# A fitted model's guesses (not first-principles results)

Formula & Symmetry & System & Method & Ionization energy [eV] \\
\hline
RhLiO$_{2}$(10-11) & R-3m, #166 & from the bulk band edges & ML-r2SCAN meta-GGA & 4.37 \\
K2C2O4 & Pbam & (111) surface, from the bulk band edges & ML-r2SCAN meta-GGA & 5.52 \\
Nb$_{2}$Cs$_{3}$Br$_{9}$(0001) & P6$_{3}$/mmc, #194 & from the bulk band edges & ML-r2SCAN+rVV10 & 4.41 \\
Au$_{2}$O$_{3}$(1 0 0) & Fdd2, #43 & from the bulk band edges & ML-r2SCAN meta-GGA & 6.77 \\
TaCuF$_{8}$(1 1 2) & Cmcm, #63 & from the bulk band edges & ML-HSE06 hybrid DFT & 11.40 \\
V2InRhO8 & Cc & (010) surface, from the bulk band edges & ML-HSE06 hybrid DFT & 8.00 \\
InGeSbS$_{5}$(1 0 1) & P-1, #2 & from the bulk band edges & ML-HSE06 hybrid DFT & 6.33 \\
CdLi$_{2}$SiSe$_{4}$(1 1 0) & Pmn2$_{1}$, #31 & from the bulk band edges & ML-HSE06 hybrid DFT & 6.16 \\